{"formula": "LaVSe4", "sg": "#141", "xc": "ML-r2SCAN+rVV10", "transverse sound velocity [km s⁻¹]": 1.71}